ML estimates for possibly hypothetical materials

amorphous Ta81Fe19 oxide by ML-r2SCAN+rVV10 (remark: a learned potential made the glass) => formation energy -2.92 eV/atom
melt-quenched amorphous La0.61Hf0.3Ta0.09Ox by ML-r2SCAN+rVV10 (remark: a learned potential made the glass) => formation energy -3.71 eV/atom
amorphous Ge8S64Te28 by ML-r2SCAN+rVV10 (remark: a learned potential made the glass) => formation energy 0.04 eV/atom
amorphous Te-Cr-Nb (30 at.% Cr and 8 at.% Nb, balance Te, 2.315 g/cc) by ML-r2SCAN+rVV10 (remark: a learned potential made the glass) => formation energy -0.11 eV/atom
amorphous Ga19Se33Te48 by ML-r2SCAN+rVV10 (remark: a learned potential made the glass) => formation energy -0.18 eV/atom
amorphous Al₂₂.₆Si₂₀O₂₄.₁N₃₃.₃ by ML-r2SCAN+rVV10 (remark: a learned potential made the glass) => formation energy -1.95 eV/atom
amorphous Sn59Ge22In15Al4 oxide by ML-r2SCAN+rVV10 (remark: a learned potential made the glass) => formation energy -1.78 eV/atom
amorphous titanium tantalum niobium hafnium oxide (Ti₀.₃₂Ta₀.₃₁Nb₀.₂Hf₀.₁₇O₂.₂₅₅) by ML-r2SCAN+rVV10 (remark: a learned potential made the glass) => formation energy -3.17 eV/atom
W-Ta-B glass (31 at.% Ta and 4 at.% B, balance W) by ML-DFT (r2SCAN) (remark: a learned potential made the glass) => formation energy 0.27 eV/atom
amorphous Ge-Se-Si (41 at.% Se and 10 at.% Si, balance Ge) by ML-r2SCAN+rVV10 (remark: a learned potential made the glass) => formation energy -0.08 eV/atom
amorphous tin indium germanium oxide (Sn₀.₄₉In₀.₃₄Ge₀.₁₇O₁.₈₃) by ML-r2SCAN+rVV10 (remark: a learned potential made the glass) => formation energy -1.76 eV/atom
amorphous Si-C-Se-B (29 at.% C, 11 at.% Se and 3 at.% B, balance Si, 2.530 g/cc) by ML-r2SCAN+rVV10 (remark: a learned potential made the glass) => formation energy 0.16 eV/atom
amorphous boron tellurium silicon oxide (B₀.₆₃Te₀.₂₄Si₀.₁₃O₁.₆₈₅) by ML-r2SCAN+rVV10 (remark: a learned potential made the glass) => formation energy -2.17 eV/atom
amorphous Si₃₀.₇La₅O₅₅.₃N₉ by ML-r2SCAN+rVV10 (remark: a learned potential made the glass) => formation energy -2.78 eV/atom
amorphous Te-Sb-In-Se (15 at.% Sb, 9 at.% In and 7 at.% Se, balance Te) by ML-r2SCAN+rVV10 (remark: a learned potential made the glass) => formation energy -0.04 eV/atom
amorphous Y₂₈.₂Lu₁₇.₃O₂₇.₃N₂₇.₃ by ML-r2SCAN+rVV10 (remark: a learned potential made the glass) => formation energy -2.62 eV/atom